Compound & Space group & System & Method & Remark & Result \\
\hline
YPd₄P & Pnma, orthorhombic & - & ML-r²SCAN & - & intrinsic resistivity at 300 K 39.7 μΩ-cm \\
Y₁₆ZnGa₇Ru₁₄N₂ & C2, monoclinic & - & ML-r²SCAN & - & predicted energy band gap 0.00 eV \\
P3̄m1 MgI₂(0001) grown on R3̄ Te₄O₉(0001) & - & - & ML-r2SCAN+rVV10 with HSE06 band edges & - & VBO (film relative to the substrate) 0.75 eV \\
Ag₂CdSiSe₂S₂ & Pc, monoclinic & - & ML-r²SCAN & without LO-TO splitting & top zone-centre optical mode 488 1/cm \\
Ge₁₄H₁₄BrAsO₄ & P2₁, monoclinic & - & ML-r2SCAN+rVV10 & - & effective mass of electrons 1.19 m_e \\
NiMn₅Si₂(011) surface & Immm, orthorhombic & - & ML-r²SCAN & - & vacuum work function 4.02 eV \\
VPd2 on ZnS(110) & - & - & ML-r²SCAN & - & interfacial energy per unit area (γ_int) 0.95 J m-2 \\
NiTlBr₅ & P1̄, triclinic & temperature: 300 K & ML-r²SCAN & - & phonon thermal conductivity of the isotopically pure crystal 0.56 W/m·K \\
LaDyAl₂O₆ & Pmn2₁, orthorhombic & - & ML-r²SCAN & - & r2SCAN electronic dielectric constant 4.12 \\
Ba₄EuPt₃O₁₂ & C2/m, monoclinic & neutral O monovacancy, under oxygen-rich conditions & ML-r²SCAN & - & E_form 1.73 eV \\
SiAsS₃ & R3̄, rhombohedral & - & ML-r2SCAN+rVV10 & without LO-TO splitting & top zone-centre optical mode 614 1/cm \\
LaNiSi₂(130) surface & Cmcm, orthorhombic & - & ML-RPBE & - & RPBE-calculated hydrogen adsorption energy ΔE_H* -0.33 eV \\